Machine-learning estimates, not calculations

{"compound": "LiTaO3", "space_group": "R3c", "system": "As migration by the vacancy mechanism, rhombohedral, on O's site, paired with a vacancy of O, charge +1", "method": "estimated r²SCAN", "migration barrier [eV]": 2.55}
{"compound": "ZrO2", "space_group": "P21/c", "system": "Mn migration by the interstitial mechanism, monoclinic, charge 0", "method": "surrogate HSE06", "migration barrier [eV]": 2.5}